1. (001) monoclinic Ag3Te2 surface in #11: ML-r²SCAN adsorption energy of Cl by r2SCAN 0.21 eV
2. (10-10) trigonal Mn2Ba4NaO9 surface in #150: ML-r²SCAN work function 3.06 eV
3. orthorhombic Ag2V5Li3F30 in #36, temperature: 300: ML-r²SCAN mean lattice thermal conductivity with one isotope of each element at 300 K by the Boltzmann equation in r2SCAN 0.57 W/(m K)
4. orthorhombic Pt14Ni3Zr7Hf7 in #69: ML-r²SCAN bulk modulus 187 GPa